Surrogate-model predictions

| Compound | Symmetry | System | Method | Remark | Result |
|---|---|---|---|---|---|
| rutile SnO2 | P42/mnm | Lu on Sn's site next to interstitial H | ML-predicted HSE06 | - | pairing energy for Lu_Sn′ + H_i^• ⇌ (Lu_Sn-H_i)^× (positive = bound) 0.76 eV |
| lanthanum aluminum oxide LaAlO3 | R-3c | bismuth hopping between interstitial positions, rhombohedral, +3 charge state | estimated HSE06 | - | migration barrier 1.87 eV |
| BN | P63/mmc | cobalt hopping between interstitial positions, hexagonal, +3 charge state | ML-estimated r²SCAN | - | migration barrier 0.71 eV |
| alpha-Al2O3 | R-3c | Se_O-Na_Al associate | ML-predicted HSE06 | shallow levels aren't counted | (4+/3+) charge transition level above the VBM 0.75 eV |